Machine-learning estimates, not calculations

estimated r2SCAN gives Sn on the C site paired with a C vacancy with charge +2 in 3C-SiC a long-range migration barrier of 7.23 eV.

ML-estimated r2SCAN predicts that mobile interstitial Au with charge 0 in polar orthorhombic HfO2 has a rate-limiting migration barrier of 1.34 eV.

ML-HSE06 gives tungsten migration by the vacancy mechanism in GaP (F-43m) (zinc-blende, on Ga's site, paired with a vacancy of Ga, charge -2) a migration barrier of 2.57 eV.

ML-predicted r2SCAN gives vacancy-assisted Ba on B sites (with V_B) with charge -2 in zinc-blende BAs a migration barrier of 3.65 eV.

surrogate r2SCAN gives Ag(i) [+2] in MgO (rock-salt) a rate-limiting migration barrier of 0.87 eV.

ML-HSE06 gives vacancy-assisted Cl on O sites (with V_O) in charge state -1 in ZrO2 (P42/nmc) (tetragonal) a hopping barrier for long-range diffusion of 3.07 eV.

ML-estimated HSE06 predicts that Ba atom at an interstitial site in charge state +2 in wurtzite BeO has a migration energy of 1.84 eV.

surrogate r2SCAN gives migration of interstitial zirconium in CdTe (F-43m) (zinc-blende, charge +4) a migration barrier of 1.5 eV.